Machine-learning estimates, not calculations

compound	space group	system	theory	remark	result
Hf0.5Zr0.5O2 in hafnia's polar orthorhombic form, with Hf and Zr in alternate (001) planes	-	nearest-neighbor pair of a Zn atom occupying a Hf site and substitutional La on the Zr sublattice	ML-estimated HSE06	shallow levels aren't counted	CBM-referenced depth of ε(-1/-3) 3.97 eV
rutile TiO2	P42/mnm	Mg substituting for Ti directly beside Te occupying one O site	ML-estimated HSE06	-	complex binding energy, Mg_Ti(-2) + Te_O(+4) → Mg_Ti–Te_O(+2) 1 eV
4H-SiC	-	one Ti atom in place of a host C atom directly beside a single Sb atom replacing Si	ML-HSE06	-	binding energy of the 0 complex 1.05 eV
α-Al2O3	-	As occupying one Al site and Ga occupying one Al site on neighbouring sites	estimated HSE06	-	energy gain upon As_Al(+1) + Ga_Al(0) → As_Al–Ga_Al(+1) -0.01 eV
monoclinic HfO2	-	S on O's site next to interstitial Co	ML-HSE06	shallow levels aren't counted	ε(0/-1) above the valence band maximum 4.89 eV
beta-Ga2O3	C2/m	one Co atom in an interstitial position directly beside the F_O substitutional defect	ML-HSE06	-	binding energy of the +2 complex -0.41 eV
wurtzite GaN	-	Nb occupying one Ga site in the first coordination shell of a single Na atom replacing Ga	ML-estimated HSE06	-	binding energy (positive if they attract) (Na_Ga(-2) + Nb_Ga(+1) → Na_Ga–Nb_Ga(-1)) 1.25 eV
silicon	-	nearest-neighbour pair of an extra Ni atom between lattice sites and interstitial H	estimated HSE06	shallow levels aren't counted	depth of the +1/-1 level below the CBM 0.51 eV
alpha-quartz SiO2	P3221	N on O's site next to Y on Si's site	ML-HSE06	-	neutral complex dissociation energy 1.69 eV
beta-Si3N4	P63/m	Ag_Si substitution paired with a Li interstitial	ML-estimated HSE06	shallow levels aren't counted	depth of the +1/0 level below the CBM 5.45 eV
monoclinic ZrO2	-	substitutional Li on the Zr site paired with an interstitial Co atom at nearest-neighbour distance	ML-estimated HSE06	-	complex binding energy, Li_Zr(-3) + Co_i(+1) → Li_Zr–Co_i(-2) 1.56 eV
germanium	-	H_i-Ni_i complex	ML-HSE06	shallow levels aren't counted	transition level above valence band (+1/-1) 0.32 eV
Sc2O3	Ia-3	La migration by the interstitial mechanism, bixbyite, charge +3	ML-estimated r2SCAN	-	migration barrier 2.24 eV